Estimates from a network trained on simulations for possibly hypothetical materials (not calculations):

Within ML-r2SCAN+rVV10, In<sub>2</sub>As<sub>2</sub>PdS<sub>7</sub> (space group Pca2<sub>1</sub>, orthorhombic) is found to have a predicted energy gap of 1.2 eV.

LaGeBi (space group Pm, monoclinic) was studied in ML-DFT (r2SCAN), where its predicted energy gap equals 0.0 eV.

Within ML-DFT (r2SCAN), BaTbSb (space group I4/mmm, tetragonal) (remark: 4f levels left out) is found to have a predicted energy gap of 0.0 eV.

Within ML-DFT (r2SCAN), Ba<sub>6</sub>Mg<sub>6</sub>Si<sub>3</sub>Sb<sub>9</sub>Pd<sub>10</sub>Pt<sub>12</sub> (space group R-3m, rhombohedral) is found to have a predicted energy gap of 0.0 eV.

Cu<sub>2</sub>NiTe<sub>4</sub> (space group P-1, triclinic) was studied in ML-DFT (r2SCAN), where its predicted energy gap equals 0.0 eV.

Within ML-DFT (r2SCAN), HfPa<sub>8</sub>V<sub>2</sub>W<sub>6</sub> (space group P3m1, trigonal) is found to have a predicted energy gap of 0.0 eV.

Nd<sub>4</sub>C<sub>3</sub>O<sub>4</sub> (space group P2/m, monoclinic) was studied in ML-r2SCAN+U (remark: 4f levels left out), where its predicted energy gap equals 1.3 eV.

SmNb2SiMo6Ru (space group Pmmm) was studied in ML-DFT (r2SCAN) (remark: 4f levels left out), where its predicted energy gap equals 0.0 eV.